AlGaN2(0001)–ZrNi2Si2 interface by ML-r2SCAN with HSE06 band edges (remark: this method failed a lab check) => E_c − E_F at the interface 1.20 eV
SiGe(100)–ScPd2Ga interface by ML-r2SCAN with HSE06 band edges (remark: this method failed a lab check) => E_c − E_F at the interface 0.50 eV
O-terminated diamond(100)–MnSi interface by ML-r2SCAN with HSE06 band edges (remark: this method failed a lab check) => E_c − E_F at the interface 3.03 eV
AlGaN2(0001)–YNi3 interface by ML-r2SCAN with HSE06 band edges (remark: this method failed a lab check) => E_c − E_F at the interface 1.61 eV
H-terminated diamond(111)–VSn2 interface by ML-r2SCAN with HSE06 band edges (remark: this method failed a lab check) => E_c − E_F at the interface 4.82 eV
InP(100)–V3Sb interface by ML-r2SCAN with HSE06 band edges (remark: this method failed a lab check) => E_c − E_F at the interface 0.39 eV
Si(110)–HfIr3 interface, with Sb segregation by ML-r2SCAN with HSE06 band edges (remark: this method failed a lab check) => E_c − E_F at the interface 0.46 eV
V2C on ZnO(10-10) by ML-r2SCAN with HSE06 band edges (remark: this method failed a lab check) => E_c − E_F at the interface -0.11 eV